Zn$_{2}$WF$_{6}$(0001) surface (P$\bar{3}$1m) by ML-r2SCAN → surface formation energy 0.36 J m⁻²
Cu$_{2}$BeHfTe$_{4}$(001) surface (Pmm2) by ML-r2SCAN+rVV10 → surface formation energy 0.33 J m⁻²
Cs$_{2}$Cd$_{2}$In$_{9}$Ir$_{2}$(112) surface (P4mm) by ML-r2SCAN+rVV10 → surface formation energy 0.62 J m⁻²
TaVMo3 (Cmcm), (001) surface by ML-r2SCAN → surface formation energy 3.01 J m⁻²
Mn$_{3}$Ac$_{4}$S$_{9}$(310) surface (C2/m) by ML-r2SCAN+rVV10 → surface formation energy 0.84 J m⁻²
CaCu$_{2}$Ge(0001) surface (P6$_{3}$/mmc) by ML-r2SCAN → surface formation energy 0.96 J m⁻²
SrZnAl2S5 (P21), (100) surface by ML-r2SCAN+rVV10 → surface formation energy 0.60 J m⁻²
Y$_{2}$Au$_{6}$Ga(0001) surface (P$\bar{3}$m1) by ML-r2SCAN → surface formation energy 0.93 J m⁻²
BiBO$_{3}$(10$\bar{1}$0) surface (P6$_{3}$) by ML-r2SCAN → surface formation energy 0.53 J m⁻²
ReMnB4 (Pmmn), (012) surface by ML-r2SCAN → surface formation energy 3.16 J m⁻²
GaAlB$_{2}$O$_{6}$(110) surface (C2/c) by ML-r2SCAN → surface formation energy 1.03 J m⁻²
La$_{4}$Ir$_{2}$I$_{3}$(0001) surface (P$\bar{3}$m1) by ML-r2SCAN+rVV10 → surface formation energy 0.10 J m⁻²